Neither calculated nor measured, every value below is a machine-learned model's estimate of what the named method would find. Some random noise has been added.

As for a single Pt interstitial at the interface that Si(001) forms with LaB6 (remark: an idealized interface), the best-site segregation energy (interface minus semiconductor interior) with estimated r2SCAN comes out at -2.4 eV.
Checked the estimated HSE06 defect binding energy (pair and separate parts all uncharged, positive means bound) for the 1NN complex of one Sc atom in an interstitial position with Pd at an interstitial site in wurtzite AlN and got about 2.7 eV.
The estimated r2SCAN prediction for the segregation energy per atom (most stable interface position minus a position inside the semiconductor) of a substitutional Sn atom at an interface site in the ZrGe2/Ge(110) stack (remark: an idealized interface) is -0.4 eV.
The short answer is that the estimated r2SCAN+rVV10 relaxed work of separation for an interface holding O at a coverage of 0.25 ML between CuPd(110) and rutile-type RuO2(100) (remark: this method has passed no lab check, and failed one on pairs that react) is 2.0 J/m².
In estimated r2SCAN, the best-site segregation energy associated with the Al-on-Si substitution where Hf5Si3 meets SiGe(110) (remark: an idealized interface) is -0.95 eV.
Here the interfacial segregation energy for Zr3In (relaxed from COD 1539279) on Si(001) with a single Li interstitial at the interface (remark: an idealized interface) is given by estimated r2SCAN as about -0.5 eV.
In the estimated HSE06 description of Cl at an interstitial site and a single Cu interstitial in adjacent positions in the In0.5Ga0.5As, with In and Ga in alternate (001) planes (the real alloy is mostly random) lattice (remark: all defects neutral), the defect-defect binding energy is 1.1 eV.
For V(110) deposited over 8.5e14 Cl atoms per square centimetre on K-ended KMgF3(001) (cubic perovskite structure) (remark: this method failed a lab check: a work of adhesion's change between two substrates), estimated r2SCAN+rVV10 gives the relaxed interfacial work of separation as about 0.5 J/m2.
At the estimated HSE06 level, the association energy (energy released on pairing, with all species neutral) for the nearest-neighbour configuration of the Pt_Mg substitutional defect and one Pt atom in place of a host Mg atom in MgO (Fm-3m) is about 1.29 eV.
